| Crystal | Symmetry | Case | Theory | Remark | Result |
|---|---|---|---|---|---|
| CrPd | Pnma, orthorhombic | - | ML-r2SCAN meta-GGA | - | enthalpy of formation -0.06 eV/atom |
| Pd (001) bonded to 4H-type SiC (11−20) | - | - | ML-r2SCAN+rVV10 with HSE06 band edges | - | electron injection barrier 1.81 eV |
| Au4BiSb3 | Pm-3m | - | ML-r2SCAN meta-GGA | - | plasma frequency 9.27 eV |
| Sr$_{3}$CaPr$_{4}$Te$_{4}$O$_{24}$ | P-1, triclinic | - | ML-r2SCAN meta-GGA | - | electron effective mass m* 1.19 m₀ |
| amorphous Mg50Sc50 oxynitride with 32% N | - | - | ML-r2SCAN meta-GGA | a learned potential made the glass | formation energy -2.45 eV/atom |
| PaHSe$_{2}$ | R3m, rhombohedral | - | ML-r2SCAN+rVV10 | without LO-TO splitting | highest optical phonon frequency at Γ 906 cm⁻¹ |
| cadmium germanium diarsenide | I-42d, tetragonal | cadmium-on-germanium antisite defect (Cd$_\text{Ge}$), under the most favorable growth conditions for the defect | ML-r2SCAN with HSE06 band edges | further charges may be stable | energy of defect formation with the Fermi level at the gap centre 1.26 eV |
| Tl(0001) on LiF(110) (rock salt structure) | - | - | ML-r2SCAN+rVV10 with HSE06 band edges | - | electron injection barrier 5.68 eV |